Surrogate-model predictions

Crystal	Theory	Remark	Work of separation W_sep [J m-2]
MoP (10-11)/Nb3S4 (11-20)	ML-r²SCAN+rVV10	-	2.17
ZrTe2 (0001)/CsCuO (100)	ML-r²SCAN+rVV10	this method failed a lab check: work of separation	0.47
Ca(001) on Ta-ended TaN(10−12) (tungsten carbide structure)	ML-r²SCAN+rVV10	this method has passed no lab check, and failed one on pairs that react	2.29
Pm-3n Nb3Au(111) on P-3m1 CaCd2Sb2(0001)	ML-r²SCAN+rVV10	this method failed a lab check: work of separation	2.12
Co2FeAl (110)/Sb2Se3 (101)	ML-r²SCAN+rVV10	this method failed a lab check: work of separation	2
Ba2ZnBi2 (010)/ZnWO4 (110)	ML-r²SCAN+rVV10	-	1.09
Ni3Sn4 (20-1)/CaSO4 (001)	ML-r²SCAN+rVV10	this method failed a lab check: work of separation	0.29
Cu2GeTe3 (010)/AgInSe2 (101)	ML-r²SCAN+rVV10	this method failed a lab check: work of separation	0.34
SrSe (100)/PbSe (110)	ML-r²SCAN+rVV10	-	0.45
VH2 (110)/A15 W (110)	ML-r²SCAN+rVV10	-	4.68
Cu3Au (100)/Ba2Nb5O9 (001)	ML-r²SCAN+rVV10	-	1.35
AuSn4 (110)/cubic GaN (110)	ML-r²SCAN+rVV10	this method failed a lab check: work of separation	1.31
hexagonal C (0001)/Pb (100)	ML-r²SCAN+rVV10	-	0.36
Tb (10-10)/Ca (110)	ML-r²SCAN+rVV10	-	1.29
Zr5Te6 (10-11)/VB (010)	ML-r²SCAN+rVV10	-	2.33
VH2 (110)/Fe (100)	ML-r²SCAN+rVV10	-	4.08
HfH2 (101)/YGe3 (021)	ML-r²SCAN+rVV10	-	1.81
LaNi2 (111)/SrPd5 (11-21)	ML-r²SCAN+rVV10	-	3
P-6m2 NbN(10-10) on Fm-3m CsH(100)	ML-r²SCAN+rVV10	this method failed a lab check: work of separation	0.5
CoGe (110)/Cu2ZnSnS4 (100)	ML-r²SCAN+rVV10	this method failed a lab check: work of separation	1.82
OsP2 (010)/SrAs (10-10)	ML-r²SCAN+rVV10	-	1.47
Pm-3m Ti3AlC(111) on R32 Ni3S2(01-12)	ML-r²SCAN+rVV10	-	3.59
Mo5Si3 (101)/Ta5Si3 (101)	ML-r²SCAN+rVV10	-	5.93
Pm-3m TiIr3(100) on P4/mmm PdHg(110)	ML-r²SCAN+rVV10	-	3.38
V5Si3 (100)/NaBr (100)	ML-r²SCAN+rVV10	this method failed a lab check: work of separation	0.68
YB2 (11-20)/WC (10-10)	ML-r²SCAN+rVV10	-	3.77
R-3 NaBiO3(0001) on Pnma SnSe(100)	ML-r²SCAN+rVV10	-	0.4
cubic TaN (100)/TaSe3 (001)	ML-r²SCAN+rVV10	-	1.47
Ti3AlC (100)/TaO2 (100)	ML-r²SCAN+rVV10	-	2.46
HfSi2 (001)/t-HfO2 (001)	ML-r²SCAN+rVV10	this method failed a lab check: work of separation	1.48
Mo (110)/cubic GeTe (110)	ML-r²SCAN+rVV10	this method failed a lab check: work of separation	2.53
Ba3MgNb2O9 (0001)/CuRhO2 (11-20)	ML-r²SCAN+rVV10	-	1.67